Machine-learning estimates, not calculations

hexagonal silver cobalt oxide (10-10)/tetragonal Ca2ZnN2(001) interface by ML-r²SCAN+rVV10 => separation work 0.88 J m-2
rhombohedral Ge4As2Te7(0001)/trigonal magnesium iodide (0001) interface by ML-r²SCAN+rVV10 => separation work 0.23 J m-2
cubic ZrRu(110)/chalcopyrite silver indium telluride (110) interface by ML-r²SCAN+rVV10 (remark: this method failed a lab check: work of separation) => separation work 1.98 J m-2
F-43m InP(100) on I41/amd CaCrO4(101) by ML-r²SCAN+rVV10 => separation work 0.87 J m-2